{"compound": "BaBi2B4O10", "space_group": "P2_1/c", "system": "F-for-O substitution, at the chemical potential limit most favorable to the defect", "method": "ML-r2SCAN with HSE06 band edges", "remark": "further charges may be stable", "ΔHf (EF = E_VBM + Eg/2) [eV]": 0.45}